Estimated by a model fitted to DFT

surrogate HSE06 gives a vacancy of O next to interstitial C in rhombohedral LaAlO3 (remark: shallow levels aren't counted) a thermodynamic charge transition level (+6/+4) from the valence band of 1.51 eV.
ML-predicted HSE06 gives a nearest-neighbor pair of a chromium interstitial and a V_In vacancy in c-In2O3 a binding energy for all-neutral constituents of 5.09 eV.
surrogate HSE06 gives W substituting for Ga adjacent to As at a site normally held by Ga in zinc-blende GaAs a complex binding energy for total charge +3 of -0.29 eV.
ML-estimated HSE06 gives one N atom in place of a host O atom adjacent to substitutional Na on the Ga site in InGaZnO4 (space group P2/m) (an ordered alloy) (remark: shallow levels aren't counted) a (+2/+1) level measured from the valence band maximum of 1.79 eV.
ML-HSE06 predicts that a single C atom replacing O paired with the N_O substitutional defect at nearest-neighbour distance in β-Ga2O3 has a binding energy (Fermi level at the conduction band's bottom) of 0.42 eV.
ML-estimated HSE06 predicts that the nearest-neighbour pair of the Al-on-Ti substitution and Te substituting for O in rutile TiO2 (remark: shallow levels aren't counted) has a transition level above valence band (+6/+5) of 0.26 eV.
surrogate HSE06 predicts that Zr occupying one Al site adjacent to Sb at a site normally held by Al in α-Al2O3 (remark: shallow levels aren't counted) has a transition level above valence band (+3/+1) of 3.82 eV.
surrogate HSE06 predicts that a nearest-neighbor pair of a F_i interstitial and substitutional I on the Si sublattice in silicon (remark: shallow levels aren't counted) has a ε(+2/+1) above the valence band maximum of 0.6 eV.